Within ML-r2SCAN, Ti and Al on each other's sites in AlTi4 (Pnnm) (charge: 0) is found to have an energy required to interchange two atoms on nearby lattice sites of 0.82 eV.
Within ML-PBEsol, V2NbN (10-10) (P6_3/mmc) is found to have a workfunction of 4.24 eV.
amorphous Hf49Ta26Ga15B10 oxide was studied in ML-r2SCAN+rVV10 (remark: a learned potential made the glass), where its elastic modulus equals 117 GPa.
K3MnTe6Rh2O24 (Pbam) was studied in ML-HSE06, where its predicted energy band gap equals 1.50 eV.
Within ML-r2SCAN+rVV10, La4InTe3 (100) (I4/mmm) is found to have a workfunction of 3.16 eV.
Within ML-r2SCAN+rVV10, melt-quenched amorphous hafnium aluminum oxynitride (Al/(Hf+Al) = 0.43, N/(N+O) = 0.05) (remark: a learned potential made the glass) is found to have a ΔEf of -3.41 eV atom⁻¹.
Within ML-r2SCAN, Ca2Eu3H5BrCl4 (P4mm) is found to have an average electron effective mass of 0.73 m_e.
the β-(In0.25Ga0.75)2O3–β-AlGaO3 heterointerface, strained to β-Ga2O3 (010) was studied in an ML model of a dielectric-dependent hybrid + spin-orbit coupling (remark: this method failed a lab check), where its conduction band offset of β-AlGaO3 with respect to β-In0.5Ga1.5O3 equals 1.59 eV.
zirconium selenite (Zr(SeO3)2) (P2_1/c) was studied in ML-r2SCAN+U, where its predicted energy band gap equals 4.23 eV.
Within ML-r2SCAN, a-Fe0.68Si0.1B0.19P0.03 (remark: a learned potential made the glass) is found to have a ΔEf of -0.06 eV atom⁻¹.
amorphous Ge52Sb3Se12Te33 was studied in ML-r2SCAN with HSE06's shift (remark: a learned potential made the glass; this method failed a lab check), where its predicted Tauc bandgap Eg equals 0.40 eV.
amorphous Ir76Ta13Y11 oxide was studied in ML-r2SCAN with HSE06's shift (remark: a learned potential made the glass; this method failed a lab check), where its predicted Tauc bandgap Eg equals 3.74 eV.
double-layer AgTe2Br was studied in ML-r2SCAN+rVV10 (remark: this method failed a lab check), where its work of separation equals 0.343 J/m2.
the Si0.65625Ge0.3125Sn0.03125–SiGe (Ge fraction 0.9375) heterointerface, strained to Si0.6875Ge0.3125 (001) was studied in ML-HSE06 + spin-orbit coupling (remark: this method failed a lab check), where its conduction band offset of Si0.0625Ge0.9375 with respect to Si0.65625Ge0.3125Sn0.03125 equals 0.26 eV.
Ni2C3Pt3 (Pmmm) was studied in ML-r2SCAN, where its formation energy per atom equals 0.19 eV atom⁻¹.
Within ML-r2SCAN, melt-quenched amorphous Ta–Cu–N (50 at.% Ta, 30 at.% Cu and 20 at.% N) (remark: a learned potential made the glass) is found to have a gravimetric density of 13.47 g/cm³.